Estimated by a model fitted to DFT

Calculations on a film of pyrochlore Bi2Ru2O7(111) on zircon GdVO4(100) with surrogate r2SCAN+rVV10 (remark: this method failed a lab check: work of separation) yield an interface separation energy of 1.3 J/m².